Compound & Space group & Theory & Phonon-limited resistivity at 300 K [μΩ cm] \\
\hline
orthorhombic Nd2Cu2Cd & Cmmm & ML-r²SCAN & 44.8 \\
hexagonal BeCrO3 & P-6m2 & ML-PBEsol & 59 \\
monoclinic Sc6AlV3Cr3C8 & C2/m & ML-r²SCAN & 86 \\
cubic SrMg & Pm-3m & ML-r²SCAN & 16.3 \\
tetragonal Zn7Ga40Cu8Ni & P4/mmm & ML-r²SCAN & 18.4 \\
hexagonal TbRu3Si2 & P6/mmm & ML-r²SCAN & 29.2 \\
Ni5AlP & P4/mmm & ML-r²SCAN & 14.8 \\
rhombohedral Mg2BiS & R-3m & ML-r²SCAN & 25.5 \\
LaRh & Cmcm & ML-PBEsol+SOC & 33.8 \\
trigonal Zr2NH2 & P-3m1 & ML-r²SCAN & 16.7 \\
Sc2NSe & R-3m & ML-r²SCAN & 32.8 \\
Sc3V6C8 & P31m & ML-r²SCAN & 98 \\
rhombohedral Ti2Ni2C & R-3m & ML-PBEsol & 43.2 \\
orthorhombic Th3PS2 & Immm & ML-r²SCAN & 17.7 \\
orthorhombic SrTi12Ga2Ge3 & Pmm2 & ML-r²SCAN & 131 \\
tetragonal CsSr15In9Sn4Au3 & P4/mmm & ML-PBEsol & 61 \\
Mg4Au5Sb & P4/mmm & ML-PBEsol+SOC & 17.0 \\
tetragonal KCu2Ge2 & I4/mmm & ML-r²SCAN & 18.2 \\
tetragonal LaGd6In5PdRu6 & I-4 & ML-r²SCAN & 97 \\
orthorhombic MnGa & Cmcm & ML-PBEsol & 30.0 \\
orthorhombic AlGa2Rh12 & Ibam & ML-r²SCAN & 46.3 \\
monoclinic Ta2Ni3 & C2/m & ML-r²SCAN & 45.9 \\
tetragonal CuAuBi & I4/mmm & ML-PBEsol+SOC & 18.6 \\
tetragonal Ba5Ca2Sn9Pt3Rh & I-4m2 & ML-PBEsol & 82 \\